Estimates, from a fitted model

For each compound: ML-estimated lattice constant a [Å]; ML-estimated volume per atom [Å³]; ML-estimated thermal conductivity [W/(m K)]; ML-estimated Debye temperature θ_D [K]
Ba2CrCuO6 (#225): 6.75, 14.13, 1.70, 327
HgH6Rh3O6 (#148): 6.97, 9.83, 2.58, 289
CsSn0.2Ge0.8Cl3 (#160): 8.68, 32.3, 0.466, 164
Sc2Ge2.5Al0.5O3.64N3.36 (P-421m): 7.77, 12.74, 6.2, 556
Ce3Sb (#176): 5.928, 30.8, 2.19, 178
Mn0.61Co3.39 (Pm-3m): 3.115, 11.50, 62, 451
SiIr8 (#139): 7.63, 13.90, 26.6, 327
CeAgSn (#189): 5.150, 25.6, 1.92, 231
Gd0.6La2.4GaN0.905S0.1 (#221): 5.590, 25.1, 6.3, 240
Yb4In6Rh7 (#229): 7.22, 18.89, 26.5, 226
CsYGe (#139): 5.046, 35.5, 1.44, 173
Y5AlSn3 (#193): 9.23, 26.3, 2.97, 285
Ce6Zn23P (#225): 9.16, 18.86, 10.2, 270
CeAs2 (#191): 5.209, 23.4, 2.50, 274
Cs2NaMoF6 (#225): 8.78, 17.43, 1.29, 266
CoCl2O10 (#105): 8.26, 15.27, 2.37, 240
Ru0.99Rh0.01TlY (#139): 5.656, 21.2, 13.4, 219
SrMg2As2 (#164): 4.427, 25.0, 5.7, 345
EuPd3O4 (#200): 5.833, 12.33, 6.2, 356
Na3DyF6 (#163): 7.80, 13.97, 2.48, 358
NbAg3Te4 (P-43m): 6.80, 31.0, 1.15, 143
CaMn3As4O12 (#204): 9.77, 13.48, 2.06, 405
CsYbF4 (#145): 7.71, 18.55, 1.58, 239
Sr2Er2Ti2Cu2O11 (P4/mmm): 3.915, 11.83, 3.02, 458
Lu4YbCl2 (#139): 4.738, 27.1, 4.01, 181
Cu3NbS3.93Se0.07 (#215): 5.526, 20.3, 3.85, 290
Mn2Bi2S7 (#227): 7.74, 21.9, 1.17, 224
RbAlNiF6 (#227): 8.86, 13.45, 2.72, 418
Ta0.97Mo0.03 (Im-3m): 3.797, 18.01, 45.7, 259
ScFe4As2 (#136): 7.42, 13.88, 6.3, 333
BaBr0.7Cl0.3F (P4/nmm): 4.550, 24.5, 1.45, 228
Rb2Pb(HO)6 (#148): 7.20, 11.84, 1.36, 263